ML estimates for known or invented materials.

Within ML-PBEsol+SOC, NiRhGa in P-3m1 is found to have a ρ(300 K) of 13.1 μΩ·cm.
Within ML-DFT (r2SCAN), Sc5TiCo8Ni3 in I4/mmm is found to have a ρ(300 K) of 17.0 μΩ·cm.
PtAsSe in P213 was studied in ML-DFT (r2SCAN), where its ρ(300 K) equals 54 μΩ·cm.
Within ML-DFT (r2SCAN), CaPtAs in P63/mmc is found to have a ρ(300 K) of 50 μΩ·cm.